Machine-learning estimates, not calculations

Compound, Functional, Remark, W_sep [J/m2]
Cmcm CaAg(001)/R-3m HgIn(10-14) stack, ML-estimated r2SCAN+rVV10, -, 1.78
Pm-3n Nb3Pt(100) on Imm2 Cu2GeTe3(101), ML-estimated r2SCAN+rVV10, -, 3.2
Fm-3m Au(100)/Fm-3m Cu(110) stack, ML-estimated r2SCAN+rVV10, -, 2.91
Pb(001) bonded to β-YF3-structured YF3(111), ML-estimated r2SCAN+rVV10, this method failed a lab check: a work of adhesion's change between two substrates, 0.31
Fd-3m C(110)/Pnma Sr3GeO(001) stack, ML-estimated r2SCAN+rVV10, -, 1.55
Fm-3m Cu(110)/I-42m Cu2ZnSiTe4(110) stack, ML-estimated r2SCAN+rVV10, this method failed a lab check: work of separation, 1.39
P6_3/mmc Ti2GaN(0001)/I-42m Cu2CdSnTe4(001) stack, ML-estimated r2SCAN+rVV10, this method failed a lab check: work of separation, 2.77
Pm-3m YbPd(111)/Fd-3m ZrMo2(111) stack, ML-estimated r2SCAN+rVV10, -, 3.65
P6_3mc MoN(11-20)/Pm-3m LaCd(111) stack, ML-estimated r2SCAN+rVV10, -, 3.01
Fm-3m Co(111)/P-31m Ta2N(0001) stack, ML-estimated r2SCAN+rVV10, -, 5.57
P6/mmm VB2(10-12)/Fm-3m ScSb(100) stack, ML-estimated r2SCAN+rVV10, -, 2.74
P63/mmc AgCoO2(10-10) on R-3m CuGaO2(01-12), ML-estimated r2SCAN+rVV10, -, 1.41
Pm-3m LaSn3(110)/Pnma NiGe(001) stack, ML-estimated r2SCAN+rVV10, -, 1.79
Cmcm YGe(111)/P6/mmm LaCu2(10-11) stack, ML-estimated r2SCAN+rVV10, -, 1.83
P4/mmm MnPt(110)/Fd-3m ZrMo2(110) stack, ML-estimated r2SCAN+rVV10, -, 4.19
P-6m2 MoP(10-11)/Fm-3m Co(111) stack, ML-estimated r2SCAN+rVV10, -, 4.04